# Surrogate-model predictions for materials that may not exist (not simulated directly)

With ML-r²SCAN, we obtain for Sc3IrIn3Sn2 (space group P-62m, no. 189) a 44 component of the elastic stiffness tensor in Voigt notation of 54.2 GPa. Calculations on ZrW2O8 (space group Pmn2_1, no. 31) with ML-r²SCAN yield a maximum shear piezoelectric coefficient d of 13.7 pC/N.